Estimated by a model fitted to DFT

We ran estimated r2SCAN+rVV10 on Sc-terminated ScB2 (11−21) (aluminium diboride type) covered by Zn (0001) (remark: this method has passed no lab check, and failed one on pairs that react) and found that its work of separation is 1.88 J/m2.

We ran estimated r2SCAN+rVV10 on a CoSn2 (110)/HfMo2 (111) junction and found that its work of separation is 4.42 J/m2.

When a CuAl2 (211)/CoSb3 (110) junction is calculated with estimated r2SCAN+rVV10 (remark: this method failed a lab check: work of separation), the work of separation is 2.01 J/m2.

When a TiGe2 (111)/CoO (100) junction is calculated with estimated r2SCAN+rVV10 (remark: this method failed a lab check: work of separation), the work of separation is 1.06 J/m2.

When an YSi (010)/triclinic HfZrO4 (110) [baddeleyite (110)] junction is calculated with estimated r2SCAN+rVV10 (remark: this method failed a lab check: work of separation), the work of separation is 1.39 J/m2.

When a ZrRu (100)/Ag2SiO3 (001) junction is calculated with estimated r2SCAN+rVV10 (remark: this method failed a lab check: work of separation), the work of separation is 3.58 J/m2.

When a CrSb (10-10)/hexagonal NbN (10-11) junction is calculated with estimated r2SCAN+rVV10, the work of separation is 2.4 J/m2.

We ran estimated r2SCAN+rVV10 on a PdGe (011)/PdSe (100) junction (remark: this method failed a lab check: work of separation) and found that its work of separation is 1.7 J/m2.

We ran estimated r2SCAN+rVV10 on a FeB (110)/ScNiSb (100) junction (remark: this method failed a lab check: work of separation) and found that its work of separation is 2.5 J/m2.

When a LaB6 (111)/ZrPtGe (101) junction is calculated with estimated r2SCAN+rVV10, the work of separation is 2.21 J/m2.

When Pm-3n W(111) on P-3m1 CaMg2Sb2(0001) is calculated with estimated r2SCAN+rVV10 (remark: this method failed a lab check: work of separation), the work of separation is 2.5 J/m2.

When a Ti3AlC (100)/Pd (110) junction is calculated with estimated r2SCAN+rVV10, the work of separation is 4.62 J/m2.

We ran estimated r2SCAN+rVV10 on Pd2Si (0001) (Fe2P type) covered by Sc (0001) (remark: this method has passed no lab check, and failed one on pairs that react) and found that its work of separation is 3.75 J/m2.

When a FeAs2 (010)/LiZnP (110) junction is calculated with estimated r2SCAN+rVV10, the work of separation is 0.67 J/m2.

When a CuSbS2 (100)/K2PtS2 (001) junction is calculated with estimated r2SCAN+rVV10, the work of separation is 0.48 J/m2.

We ran estimated r2SCAN+rVV10 on a Nb3B2 (111)/Cu2GeTe3 (010) junction and found that its work of separation is 2.48 J/m2.

When a CoO (100)/FeGa3 (101) junction is calculated with estimated r2SCAN+rVV10, the work of separation is 1.02 J/m2.

We ran estimated r2SCAN+rVV10 on a Pt3Ge (101)/VNi3 (112) junction and found that its work of separation is 4.16 J/m2.

When a K (110)/ScSe (100) junction is calculated with estimated r2SCAN+rVV10, the work of separation is 0.44 J/m2.

We ran estimated r2SCAN+rVV10 on a LuIr2 (111)/Cu3Au (110) junction and found that its work of separation is 3.47 J/m2.

When a SrAg5 (0001)/NbO (100) junction is calculated with estimated r2SCAN+rVV10, the work of separation is 2.19 J/m2.

We ran estimated r2SCAN+rVV10 on NiGe (210) (MnP type) covered by Y (0001) (remark: this method has passed no lab check, and failed one on pairs that react) and found that its work of separation is 3.1 J/m2.

When an YPt2 (110)/GdTaO4 (001) junction is calculated with estimated r2SCAN+rVV10 (remark: this method failed a lab check: work of separation), the work of separation is 1.81 J/m2.

We ran estimated r2SCAN+rVV10 on a Ge (100)/Cu2CdSnTe4 (001) junction and found that its work of separation is 0.98 J/m2.